Machine-learning estimates for possibly hypothetical materials

| Crystal | Space group | Theory | Reflection dip wavelength λ_dip [nm] |
|---|---|---|---|
| Rh4Pd5NiFe4 | Pmmn | ML-r²SCAN | 552 |
| Zn3Nb12Sb | Pmmm | ML-r²SCAN | 467 |
| Hf3Ti | P-6m2 | ML-r²SCAN | 640 |
| Au2LaBa | P4/mmm | ML-r²SCAN | 428 |
| ZnMnCo2 | P4/mmm | ML-r²SCAN | 606 |
| BaRhZnP | P4/nmm | ML-r²SCAN+rVV10 | 446 |
| Nb2NaO5 | Cmcm | ML-r²SCAN | 600 |
| Zr2PRu3Au3 | Pmmm | ML-r²SCAN | 503 |
| ThSi2-type YbSi2 | - | ML-r²SCAN | 438 |
| Pd3Y2Si2 | C2/m | ML-r²SCAN | 480 |
| Pt4PdCu3Al8Zr5 | P-4m2 | ML-r²SCAN | 520 |
| Ga3PdRu2Y3 | P-62m | ML-r²SCAN | 528 |
| Ga3NiLa | I-4m2 | ML-r²SCAN | 669 |
| Bi3GaAu4 | P4/mmm | ML-r²SCAN | 579 |
| RhRuSr2As2 | Ibam | ML-r²SCAN | 478 |
| Y2Ru2Ge | C2/c | ML-r²SCAN | 528 |